Surrogate-model predictions (not first-principles results).

ML-r2SCAN+rVV10 with HSE06 band edges run on Mg4Te3Se [R3m, rhombohedral], Se_i, at the defect's most favorable μ limit (remark: further charges may be stable) finished: formation energy for E_F in the middle of the band gap = 1.91 eV
ML-r2SCAN+rVV10 with HSE06 band edges run on ScSbS3 [Pnma, orthorhombic], v_S, at the defect's most favorable μ limit (remark: further charges may be stable) finished: formation energy for E_F in the middle of the band gap = 1.39 eV
ML-r2SCAN+rVV10 with HSE06 band edges run on Cu16Zn2Si3Se12S4 [Pmn21, orthorhombic], Se_Si, at the defect's most favorable μ limit (remark: further charges may be stable) finished: formation energy for E_F in the middle of the band gap = 2.18 eV
an ML model of the study of a defect (r2SCAN, against HSE06's band edges) run on CdHg3Se4 [Pmn21, orthorhombic], Hg_i (remark: further charges may be stable) finished: ΔE_f of the defect at midgap under optimal growth conditions for its formation = 0.14 eV
ML-r2SCAN with HSE06 band edges run on Cu2SrO2 [I41/amd, tetragonal], Mg_Cu, at the defect's most favorable μ limit (remark: further charges may be stable) finished: formation energy for E_F in the middle of the band gap = 2.54 eV
ML-r2SCAN+rVV10 with HSE06 band edges run on Zn4OSe3 [R3m, rhombohedral], v_O, at the defect's most favorable μ limit (remark: further charges may be stable) finished: formation energy for E_F in the middle of the band gap = 0.49 eV
ML-r2SCAN with HSE06 band edges run on chalcopyrite SnMgP2, Sn_i, at the defect's most favorable μ limit (remark: further charges may be stable) finished: formation energy for E_F in the middle of the band gap = 3.15 eV
ML-r2SCAN with HSE06 band edges run on Pb2ZrTiO6 [P4mm], Ru on Zr's site, in the growth that favours it most (remark: further charges may be stable) finished: formation energy for E_F in the middle of the band gap = 0.62 eV
ML-r2SCAN+rVV10 with HSE06 band edges run on Ga2TeS2 [Cc, monoclinic], O_Te, at the defect's most favorable μ limit (remark: further charges may be stable) finished: formation energy for E_F in the middle of the band gap = 1.11 eV
ML-r2SCAN with HSE06 band edges run on Ge3Si13 [P1, triclinic], v_Si, at the defect's most favorable μ limit (remark: further charges may be stable) finished: formation energy for E_F in the middle of the band gap = 3.51 eV
an ML model of the study of a defect (r2SCAN+rVV10, against HSE06's band edges) run on CdCs2Se2 [Ibam, orthorhombic], H_i (remark: further charges may be stable) finished: ΔE_f of the defect at midgap under optimal growth conditions for its formation = 1.61 eV
ML-r2SCAN with HSE06 band edges run on C2H9N9O [P-1, triclinic], C_N, at the defect's most favorable μ limit (remark: further charges may be stable) finished: formation energy for E_F in the middle of the band gap = 1.43 eV
ML-r2SCAN with HSE06 band edges run on K5Y2Si4O13F [P21/m], S on F's site, in the growth that favours it most (remark: further charges may be stable) finished: formation energy for E_F in the middle of the band gap = 1.02 eV
an ML model of the study of a defect (r2SCAN, against HSE06's band edges) run on Au2ZnSiTe4 [I-4, tetragonal], H_i (remark: further charges may be stable) finished: ΔE_f of the defect at midgap under optimal growth conditions for its formation = 1.51 eV
ML-r2SCAN+rVV10 with HSE06 band edges run on WSe2 [Cmcm, orthorhombic], Cl_i, at the defect's most favorable μ limit (remark: further charges may be stable) finished: formation energy for E_F in the middle of the band gap = 3.22 eV
ML-r2SCAN with HSE06 band edges run on Pb3Zr3CaBa6O19 [Cc, monoclinic], v_Ba, at the defect's most favorable μ limit (remark: further charges may be stable) finished: formation energy for E_F in the middle of the band gap = 1.97 eV